amorphous ZrO2 with a crystalline Ru3Ir metal gate, interfacial oxygen 2 nm⁻² was studied in ML-r²SCAN (remark: a learned potential made the glass), where its unrelaxed work of separation equals 1.79 J/m². Within ML-r2SCAN+U and HSE06, triclinic Rb2PuTlCu2O6 (P-1) is found to have a static dielectric constant of 11.6. Within ML-r²SCAN, monoclinic MnCo2S4 (C2/m) (temperature: 300 K) is found to have an isotopically pure lattice thermal conductivity of 7.1 W/(m K). Within an ML model of a dielectric-dependent hybrid+SOC, the junction between PbSn0.75Hf0.25O3 and LaY0.25Sc0.75O3 on PbSnO3(001) (remark: this method failed a lab check) is found to have an electron barrier from the first layer into the second of 2.17 eV. the junction between β-Al0.25In0.25Ga1.5O3 and β-Ga0.5Al1.5O3 on β-Al0.75Ga1.25O3(−201) was studied in an ML model of a dielectric-dependent hybrid+SOC (remark: this method failed a lab check), where its hole barrier from the first layer into the second equals 0.58 eV. La in Ta at 800 K was studied in ML-r²SCAN, where its free energy of segregation to grain boundaries equals -1.31 eV. Within ML-r2SCAN, quasi-harmonic to first order, Si3Zn (Pm-3n) is found to have a mean linear thermal expansion at 300 K by r2SCAN of 6.4 10⁻⁶/K. Within ML-r2SCAN+rVV10, 38.9In2O3-52.8ZnO-8.3SnO2 glass (mol%) (remark: a learned potential made the glass) is found to have a formation energy of -1.70 eV/atom.